Crystal; Symmetry; Functional; Maximum e33 over all directions [C/m2]
Hf3WN6; Cmc21; ML-DFT-r2SCAN; 0.5
C22H27CoO6Ti; P1; ML-DFT-r2SCAN; 0.1
thallium scandium oxide TlScO3; Cc; ML-r2SCAN+rVV10 and r2SCAN; 1.2
CaGeMnO6Sr; Pc; ML-PBEsol+U; 0.4
magnesium manganese yttrium oxide MgMnY2O6; R3; ML-r2SCAN+U and HSE06; 1.5
CdMgS2Te2Zn2; R3m; ML-r2SCAN+rVV10 and r2SCAN; 0.2
Ag2ZrTeS2; Imm2; ML-r2SCAN+rVV10 and r2SCAN; 0.4
chromium hafnium oxide CrHfO3; P1; ML-r2SCAN+U and HSE06; 1.1
La3CuSnS7; P63; ML-DFT-r2SCAN; 1.4
cadmium magnesium oxide Cd2MgO3; Cmc2_1; ML-DFT-r2SCAN; 1.9
CaGeHNaO4; P2_1; ML-DFT-r2SCAN; 0.1
beryllium cadmium sulfide BeCdS2; R3m; ML-r2SCAN+rVV10 and r2SCAN; 0.3
CsIn3; I-4m2; ML-DFT-r2SCAN; 0.1
Ca6SiGe2O12; P21; ML-DFT-r2SCAN; 0.7
sodium chromium tin oxide NaCrSnO4; Pmc2_1; ML-DFT-r2SCAN; 0.4
AgIn3P2Te2; P-4m2; ML-r2SCAN+rVV10 and r2SCAN; 0.1
Li2BeSnSe4; Pc; ML-r2SCAN+rVV10 and r2SCAN; 0.2
magnesium zirconium oxide MgZrO3; P1; ML-r2SCAN+U and HSE06; 0.7
CaIn2O8Si2; P2_1; ML-DFT-r2SCAN; 0.4
lithium iridium fluoride Li3IrF7; Cm; ML-PBEsol+U; 0.2
O6SbYZn2; Imm2; ML-DFT-r2SCAN; 1.2
Bi3O9TeV; P6_3; ML-DFT-r2SCAN; 2.2
calcium zinc sulfide CaZnS2; I-42d; ML-DFT-r2SCAN; 0.8
CaBeS2; P3m1; ML-r2SCAN+rVV10 and r2SCAN; 0.5
O4ScSe; I4_122; ML-r2SCAN+U and HSE06; 0.0
silver scandium aluminum selenide Ag2ScAlSe4; I-4; ML-r2SCAN+rVV10 and r2SCAN; 0.2
magnesium zinc selenide MgZnSe2; P-4m2; ML-DFT-r2SCAN; 0.2
neodymium copper tin oxide Nd3CuSnO7; P6_3; ML-DFT-r2SCAN; 1.5
copper thorium fluoride Cu2ThF8; I222; ML-r2SCAN and HSE06; 0.1
F4O3Ra2W; Cc; ML-DFT-r2SCAN; 0.6
barium actinium gallium oxide BaAcGa3O7; Cmm2; ML-DFT-r2SCAN; 0.5
indium sodium selenide InNaSe2; P2_12_12_1; ML-DFT-r2SCAN; 0.2